- CaSrTi2O6 (space group I4mm, no. 107), (001) slab: an ML model of the study of adsorption in HSE06+D4 (starting from r2SCAN's structures) HSE06-D4 adsorption energy of CO -0.7 eV
- Y7Hf8In (space group R-3, no. 148), (11-23) slab: ML-RPBE DFT-RPBE adsorption energy E_ads of N -3.1 eV
- Sc2ZrN3 (space group P-3m1, no. 164), (10-12) slab: an ML model of the study of adsorption in HSE06+D4 (starting from r2SCAN's structures) H adsorption energy (HSE06+D4) -0.1 eV
- MgRhAl3 (space group Pnma, no. 62), (010) slab: ML-RPBE RPBE adsorption energy of OH -1.5 eV
- Ca3Sn4 (space group Immm, no. 71), (103) slab: ML-RPBE DFT-RPBE adsorption energy E_ads of C 3.6 eV
- Na2PdTeS (space group Cm, no. 8), (001) slab: ML-RPBE RPBE adsorption energy of NH2 0.9 eV
- Nb14MoPt (space group P4/mmm, no. 123), (102) slab: ML-RPBE DFT-RPBE adsorption energy E_ads of H -0.9 eV
- Sc3MoZn4 (space group I4/mmm, no. 139), (100) slab: an ML model of the study of adsorption in HSE06+D4 (starting from r2SCAN's structures) O adsorption energy (HSE06+D4) -3.0 eV
- KFe2 (space group P6_3/mmc, no. 194), (0001) slab: an ML model of the study of adsorption in HSE06 (starting from r2SCAN's structures) adsorption energy E_ads of H at the HSE06 level -0.4 eV
- Sc12Si12PtRh3 (space group P2/c, no. 13), (010) slab: ML-RPBE DFT-RPBE adsorption energy E_ads of N -1.3 eV
- CaMgCo4 (space group F-43m, no. 216), (111) slab: ML-RPBE DFT-RPBE adsorption energy E_ads of C 1.6 eV
- Rb6Ca2Ce4TaSe13 (space group C2/m, no. 12), (010) slab: ML-RPBE DFT-RPBE adsorption energy E_ads of H -0.2 eV
- ZnPbSb2 (space group I-42d, no. 122), (001) slab: an ML model of the study of adsorption in HSE06 (starting from r2SCAN's structures) CO adsorption energy (HSE06) -0.2 eV
- LaMgTi2 (space group Pnma, no. 62), (001) slab: an ML model of the study of adsorption in HSE06+D4 (starting from r2SCAN+rVV10's structures) HSE06-D4 adsorption energy of CO -2.8 eV
- TiNi3Al2 (space group P-3m1), (11-20) surface: an ML model of the study of adsorption in HSE06 (starting from r2SCAN's structures) adsorption energy E_ads of H at the HSE06 level -0.8 eV
- Zn7O6S (space group P6_3, no. 173), (11-20) slab: ML-RPBE DFT-RPBE adsorption energy E_ads of N 2.8 eV
- Y3Ag3Au2 (space group P-62m, no. 189), (20-21) slab: ML-RPBE DFT-RPBE adsorption energy E_ads of O -2.4 eV
- SrIr2Si2 (space group I4/mmm, no. 139), (001) slab: ML-r²SCAN ΔE_H2O* (r2SCAN) -0.8 eV
- TaSi7SnAs7Pd8 (space group Amm2, no. 38), (203) slab: ML-RPBE RPBE adsorption energy of CO -0.8 eV
- LaFe2Si2 (space group I4/mmm, no. 139), (112) slab: ML-RPBE DFT-RPBE adsorption energy E_ads of H -0.5 eV
- Y4CBi2 (space group I4/mmm, no. 139), (219) slab: an ML model of the study of adsorption in HSE06+D4 (starting from r2SCAN's structures) F adsorption energy (HSE06+D4) -3.3 eV
- La9Zn8Si12Pt4 (space group Immm), (121) surface: ML-RPBE RPBE adsorption energy of OH -1.3 eV
- Ba7MgSi5Pd4 (space group Pmm2), (001) surface: ML-r²SCAN ΔE_OH* (r2SCAN) -1.8 eV
- PtSb3 (space group Im-3), (100) surface: an ML model of the study of adsorption in HSE06+D4 (starting from r2SCAN+rVV10's structures) S adsorption energy (HSE06+D4) -0.3 eV
- Tb2Ni2Cd (space group Cmmm), (010) surface: ML-RPBE DFT-RPBE adsorption energy E_ads of O -1.9 eV
- Au2AgPb (space group Fm-3m, no. 225), (110) slab: ML-RPBE DFT-RPBE adsorption energy E_ads of H 0.3 eV
- Mo2Sc2SnHfO (space group C2/m), (001) surface: ML-RPBE DFT-RPBE adsorption energy E_ads of N -1.1 eV
- CrNb12O10 (space group I4mm, no. 107), (103) slab: ML-r²SCAN ΔE_H2O* (r2SCAN) -1.1 eV
- Pd3In2Hg2Cd4 (space group I4/mmm, no. 139), (001) slab: ML-RPBE DFT-RPBE adsorption energy E_ads of H 0.6 eV
- InAl4As5 (space group C2, no. 5), (111) slab: ML-RPBE DFT-RPBE adsorption energy E_ads of C 3.9 eV
- ThFe (space group Cmcm), (010) surface: ML-r²SCAN energy of oxygen adsorption with the regularized-restored SCAN (r²SCAN) functional -2.5 eV
- CaNi2Al3 (space group R-3m, no. 166), (11-20) slab: ML-r²SCAN energy of hydrogen adsorption with the regularized-restored SCAN (r²SCAN) functional -0.7 eV